Estimates, from a fitted model

# ML-estimated shear modulus [GPa]; ML-estimated mean atomic volume [Å³]; ML-estimated formation enthalpy per atom [eV/atom]; ML-estimated Debye temperature [K]; ML-estimated hardness [GPa]
RbCr is 4.62, 40, 0.28, 126, 0.61
tetragonal Dy₂O₇SrY₂ (I4/mmm, tetragonal) is 73, 14.4, -3.77, 443, 8.3
BSeSi₂ is 41.7, 17.7, -0.33, 404, 7.8
Dy2CTe is 52, 23, -1.16, 279, 4.65
CrRh₀.₆₉₃Au₀.₂₉₇ is 89, 14.1, -0.10, 367, 3.84
Al₂NbO₈Ta is 90, 11.5, -3.22, 585, 12.4
Ho₂MnO₄ is 61, 13.8, -3.39, 393, 7.1
Ag₂FeS₂SeSr is 22.0, 22, -0.90, 215, 1.69
hexagonal Ti₃Si₀.₇₄Ge₀.₂₆C₂ (P6₃/mmc, hexagonal) is 137, 12.0, -0.90, 760, 3.45
C₂OV₂ is 109, 9.5, -1.02, 678, 14.4
AlCe₃Ta₃ is 33.3, 24, -0.15, 189, 3.80
Fe₅.₃Ni₁.₇ is 60, 12.1, -0.01, 401, 1.96
CaCo₂H₃O₉P₃ is 32.1, 11.4, -1.98, 450, 5.0
Ir0.98Pt0.02O2 is 99, 10.7, -0.84, 432, 15.5
Ti₃Si₀.₈Ge₀.₂C₂ is 139, 12.0, -0.90, 765, 3.45
I₂KO₁₂PrS₃ is 16.1, 16.8, -1.78, 249, 2.57
Y₂S₂.₅₅O₀.₄₅ is 39.0, 21, -2.68, 336, 4.48
Ba2P3Cl13 is 7.4, 28, -1.51, 174, 0.83
B₂Fe₂Pd is 90, 9.8, -0.24, 478, 10.1
Co₂Rh₄S₁₄Ti₃ is 44.3, 16.7, -0.91, 361, 4.31
Ca₀.₇Ba₀.₃FeSi₂O₆ is 54, 11.8, -2.95, 531, 8.0
CoRuSi is 101, 11.9, -0.46, 441, 9.7
CCoTi₃ is 92, 13.3, -0.56, 515, 10.5
CoEuO₃ is 85, 10.8, -2.42, 441, 10.4
TaZn₂ is 89, 14.8, -0.15, 357, 7.1
AlNi₂Y₂ is 36.5, 19.0, -0.52, 310, 5.8
B₂IMn₂ is 51, 14.1, -0.37, 377, 7.2
Ta3O2 (Pnma) is 126, 12.9, -1.61, 373, 13.0
GdS₂ (gadolinium disulfide) is 43.7, 21, -1.96, 306, 3.46
CFe₂Os is 107, 10.5, 0.06, 400, 11.5
AlCa₆N₁₅P₆ is 78, 12.0, -1.21, 662, 12.7
EuNi₂PdSb₂ is 40.5, 19.1, -0.64, 237, 4.16